Machine-learning estimates, not calculations

ML-estimated HSE06 predicts that iron replacing an aluminum atom beside silver at an aluminum site in α-Al2O3 has a binding energy (positive if they attract) (between neutral defects) of 0.79 eV.